At the ML-r²SCAN level, the V-Co-Zn compound V₂Co₃Zn₂ (R-3m, no. 166) shows an elastic constant C13 of 87 GPa.

At the ML-r²SCAN+U+rVV10 level, C₂H₁₄Mn₂N₂O₁₀As₂ (P1, no. 1) shows an elastic constant C13 of 31 GPa.

At the ML-r²SCAN+U level, Fe₅P₆SeO₂₄ (P1, no. 1) shows an elastic constant C13 of 101 GPa.

At the ML-r²SCAN level, the Hf-Zn-Bi compound Hf₆ZnBi₂ (P-62m, no. 189) shows an elastic constant C13 of 80 GPa.